Estimates, from a fitted model

# ML-estimated fundamental gap [eV]
Tm4Ti(SeO)4 = 0.27
Sr0.7Eu0.3B6 = 0.93
Cs2TeH6 = 3.58
Ba1.8Sr0.2MnTe3 = 1.86
Tl2Si(SbS3)2 = 1.92
Co13Si6Sn8As22 = 0.36
CaPr2ZnS5 = 2.49
CsAl(SeO3)2 (Pnma) = 5.44